Rough figures, taken from calculations and perturbed at random

We ran approximate HSE06 on a single Ta atom replacing Hf directly beside the Al_Hf substitutional defect in monoclinic HfO2 and found that its transition level above valence band (0/-1) is 4.22 eV.
When Cu interstitial [+1] in HfSiO4 (zircon-type) is calculated with approximate r2SCAN, the migration enthalpy (along [0 0 1]) is 0.08 eV.